To the reader: each result here is what a machine-learned model estimates the named functional would give, not a calculation or measurement. Some random noise has been added.

What does ML-r2SCAN+rVV10 give for the impurity-modified work of separation of Pd(111) bonded to Al-ended γ-LiAlO2-type LiAlO2(101) with C at a coverage of 0.85 ML in between (remark: this method failed a lab check: a work of adhesion's change between two substrates)? 0.88 J/m2.
Estimated relaxed film-substrate work of separation for the Au(111)/Ti-ended aluminium diboride-type TiB2(0001) boundary decorated with F impurities at 5.4e14 cm⁻² (remark: not checked against measurements) (ML-r2SCAN): 1.43 J/m2.
For reference, the ML-r2SCAN impurity-modified work of separation for the interface between W(110) and rhombohedral perovskite-type LaAlO3(10-14) containing Mg at 9.9 atoms per nm² (remark: not checked against measurements) is 1.3 J/m2.
Our ML-r2SCAN+rVV10 estimate of the relaxed separation work (lower of the values for leaving the impurity on the film or on the substrate) for Pd(111) on wurtzite-type ZnO(11-20) with 4.6e14 atoms/cm² of Cl between them (remark: this method failed a lab check: a work of adhesion's change between two substrates) is about 0.6 J/m2.
The ML-r2SCAN+rVV10 result for the work of separation of MgTiO3(10-14) (ilmenite structure) coated with Sb(0001), with 3.3e14 atoms/cm² of Mg at the boundary (remark: this method failed a lab check: a work of adhesion's change between two substrates) is about 0.8 J/m².
Within ML-r2SCAN+rVV10, the interfacial work of separation for CuPd(110) bonded to fluorite-type PbF2(111) with 4.2e14 P atoms per square centimetre in between (remark: this method failed a lab check: a work of adhesion's change between two substrates) comes to about 0.7 J/m².
We consider Pd(001) on Sr-ended orthorhombic perovskite-type SrSnO3(010) with N impurities at 3.1e14 cm⁻² trapped beneath the film (remark: this method failed a lab check: a work of adhesion's change between two substrates), for which the ML-r2SCAN+rVV10 relaxed work of separation (cost per unit area of detaching the film, with the impurity on the more favourable face) is about 0.77 J/m².
With ML-r2SCAN+rVV10, the relaxed work of adhesion for Os(0001) on C54-type TiSi2(010) with an amount of Si equivalent to 0.38 ML trapped beneath the film (remark: this method has passed no lab check, and failed one on pairs that react) is 3.7 J/m².
In the case of Rh(001) on fluorite-type ThO2(111) with F impurities at 1.3e15 cm⁻² trapped beneath the film (remark: not checked against measurements), the impurity-modified work of separation from ML-r2SCAN is 1.0 J/m².
In the ML-r2SCAN description of Ca(111) on B-ended W2B(001) (CuAl2 structure) with Cl impurities at 4.9e14 cm⁻² trapped beneath the film (remark: not checked against measurements), the relaxed separation energy per unit area is 1.8 J/m2.
The ML-r2SCAN+rVV10 value of the work of separation for the Al(001)/rock salt-type LiF(001) interface with C at a dose of 7.0e14 cm^-2 (remark: this method failed a lab check: a work of adhesion's change between two substrates) is 0.4 J/m2.
What does ML-r2SCAN give for the relaxed work of separation (impurity left on the energetically preferred surface) of the Ru(0001)/rutile-type TiO2(110) interface after the addition of Mg at an areal density of 10.5 nm^-2 (remark: not checked against measurements)? about 2.11 J/m2.
ML-r2SCAN puts the relaxed film-substrate work of separation for Cr(110) on HfO2(111) (baddeleyite structure) with 8.2e14 atoms/cm² of Mg where the two meet (remark: not checked against measurements) at about 1.32 J/m².
